Ca2SnO4(101) deposited on SrTe(100) was studied in ML-r2SCAN+rVV10 with HSE06 band edges, where its valence band offset (Ca2SnO4 relative to SrTe) equals -2.43 eV.
Within ML-r2SCAN+rVV10 with HSE06 band edges, PbF2(110) deposited on AgScO2(01-12), fit 2 is found to have a valence band offset (PbF2 relative to AgScO2) of -1.83 eV.
Within ML-r2SCAN+rVV10 with HSE06 band edges, NaCl(100) deposited on CsO(011) is found to have a valence band offset (NaCl relative to CsO) of -4.95 eV.
Within ML-r2SCAN+rVV10 with HSE06 band edges, cubic SrZrO3(110) deposited on hexagonal GaN(0001)A is found to have a valence band offset (SrZrO3 relative to GaN) of -1.10 eV.
Te4O9(0001) deposited on RbHoO2(0001) was studied in ML-r2SCAN+rVV10 with HSE06 band edges (remark: 4f levels left out), where its valence band offset (Te4O9 relative to RbHoO2) equals -2.44 eV.
AlF3(10-14) deposited on XeF4(10-2) was studied in ML-r2SCAN+rVV10 with HSE06 band edges, where its valence band offset (AlF3 relative to XeF4) equals -2.03 eV.
BaBr2(101) deposited on BP(111)B was studied in ML-r2SCAN+rVV10 with HSE06 band edges, where its valence band offset (BaBr2 relative to BP) equals -1.83 eV.
Within ML-r2SCAN+rVV10 with HSE06 band edges, LaGaO3(001) deposited on MgNb2O6(100) is found to have a valence band offset (LaGaO3 relative to MgNb2O6) of 0.60 eV.